Estimates for ideal, clean interfaces

film of Hf2Si (211) on LaS (100) by surrogate r2SCAN+rVV10 -> W_sep 1.6 J m-2